{"formula": "Ni9 Si1 V2", "sg": "#71", "xc": "ML-r2SCAN", "cohesive energy per atom [eV/atom]": 4.9}